Learned estimates of DFT results for materials that may not exist (not simulated directly):

Compound & Symmetry & System & Method & Remark & Result \\
\hline
Ag(001) deposited on BeO(10$\bar{1}$0) (wurtzite structure) & - & - & ML-r2SCAN+rVV10 & this method failed a lab check & separation work 0.6 J/m² \\
melt-quenched amorphous InTeS (atomic ratio In:Te:S = 39:33:28) & - & - & ML-r2SCAN+rVV10 & a learned potential made the glass & Young's modulus 31 GPa \\
Ba$_{24}$Cr$_{7}$TeO$_{48}$ & Cm, monoclinic & - & ML-r²SCAN & - & formation energy from the elements -2.6 eV atom⁻¹ \\
bilayer TiCl$_{3}$ (space group 151) & - & - & ML-r2SCAN+rVV10 & this method failed a lab check & work of adhesion (W$_{ad}$) 0.19 J/m² \\
amorphous Ge40Sb9Se51 & - & - & ML-r2SCAN+D3 & a learned potential made the glass & estimated E$_{g}$ excluding tail states 1.4 eV \\
MnGa$_{3}$Co$_{6}$B$_{5}$ & C2/c, monoclinic & - & ML-r²SCAN & - & formation energy from the elements -0.2 eV atom⁻¹ \\
Sc$_{2}$PdW & Fm$\bar{3}$m, cubic & - & ML-r²SCAN & - & estimated electronic band gap 0.0 eV \\
a-FeNbSiB (atomic ratio Fe:Nb:Si:B = 74:9:6:11) & - & - & ML-r²SCAN & a learned potential made the glass; the modulus is about 15% above a fully relaxed glass's & Young's modulus 155 GPa \\
Al$_{3}$Zn$_{5}$Te$_{4}$W$_{12}$Se$_{25}$ & P1, triclinic & evaluated at temperature T = 300 K & ML-r2SCAN+rVV10 & - & k$_{L}$ (no isotope scattering) 9 W m-1 K-1 \\
La3CuSiTe7 & P63 & (10-11) surface & ML-r²SCAN & - & surface energy 0.5 J/m² \\
Sn & Fd-3m & dilute Hf solute & ML-r²SCAN & - & E$_{sol}$ relative to the pure solute element 2.0 eV \\
In$_{3}$NiPt$_{2}$Se$_{6}$S$_{2}$ & I$\bar{4}$m2, tetragonal & - & ML-r2SCAN+rVV10 & - & Drude plasma frequency 1.4 eV \\
Na3PtRh3O8 & R-3m & - & ML-r²SCAN & - & conduction-band effective mass 1.1 mₑ \\
BeHf/a-HfSiO$_{4}$ interface & - & - & ML-r²SCAN & a learned potential made the glass & work per unit area to separate the interface without relaxation 2.9 J/m² \\
β-PbF$_{2}$(111)/rhombohedral CaGa$_{2}$As$_{2}$(11$\bar{2}$0) heterointerface & - & - & ML-r2SCAN+rVV10 with HSE06 band edges & - & valence band step from CaGa$_{2}$As$_{2}$ to PbF$_{2}$ -4.6 eV \\
Mg$_{4}$Ti$_{11}$O$_{26}$ & P4/mmm, tetragonal & - & ML-r2SCANh & - & estimated electronic band gap 3.6 eV \\
NH$_{4}$FrF$_{2}$ & Pnma, orthorhombic & - & ML-r²SCAN & - & total (electronic + ionic) dielectric constant 8 \\
K3AgPb2O6 & C2/m & (31-1) surface, from the bulk band edges & ML-HSE06 & - & E$_{vac}$ − E$_{VBM}$ 4.8 eV \\
Cs$_{3}$BiSn$_{2}$Te$_{8}$ & P$\bar{3}$m1, trigonal & - & ML-r²SCAN & - & conduction-band effective mass 0.3 mₑ \\
amorphous Si73Ir22B5 oxide & - & - & ML-r²SCAN & a learned potential made the glass & low-frequency dielectric constant 4.9 \\
melt-quenched amorphous SiSe (atomic ratio Si:Se = 13:87) & - & - & ML-r2SCAN+D3 & a learned potential made the glass & formation energy -0.1 eV atom⁻¹ \\
CsIn$_{2}$Sn$_{7}$Se$_{16}$ & P3m1, trigonal & - & ML-r2SCAN+rVV10 & - & formation energy from the elements -0.5 eV atom⁻¹ \\
YMg$_{8}$Zn$_{4}$In$_{6}$ & Pm$\bar{3}$n, cubic & - & ML-r²SCAN & - & Drude plasma frequency 4.2 eV \\
antifluorite Na$_{2}$O(110)/rhombohedral B$_{6}$As(10$\bar{1}$1) heterointerface, coincidence cell 3 & - & - & ML-r2SCAN+rVV10 with HSE06 band edges & - & valence band step from B$_{6}$As to Na$_{2}$O -1.5 eV \\